Machine-learning estimates, not calculations

compound; symmetry; case; functional; remark; result
GaAs; F-43m; interstitial W atoms carrying total charge +3, zinc-blende; estimated r2SCAN; -; migration enthalpy 1.66 eV
α-GaN; -; Be atom at an interstitial site next to a K atom at an interstitial site; ML-predicted HSE06; -; binding energy (positive if they attract) (Fermi level at the valence band's top) -0.72 eV
silicon; -; complex of Zn at a Si site and interstitial Na; ML-HSE06; -; Fermi-level-dependent binding energy at mid-gap 1.07 eV
wurtzite AlN; -; interstitial Hf atom with charge +1; ML-estimated r2SCAN; -; hopping barrier for long-range diffusion 1.63 eV
zinc-blende SiGe; -; S substituting for Ge beside O replacing a Ge atom, an ordered alloy; ML-estimated HSE06; shallow levels aren't counted; transition level above valence band (+2/+1) 0.43 eV
Al2O3; -; interstitial Re atom [+2], θ-phase; ML-estimated r2SCAN; -; migration barrier 1.34 eV
4H-SiC; -; one H atom in an interstitial position paired with a single Bi atom replacing C at nearest-neighbour distance; ML-estimated HSE06; -; neutral complex dissociation energy 2.63 eV
HfO2; Pca21; Ag_Hf substitution paired with a missing O atom; ML-estimated HSE06; -; binding energy of the complex formed via Ag_Hf(-2) + v_O(+2) → Ag_Hf–v_O(0) 1.92 eV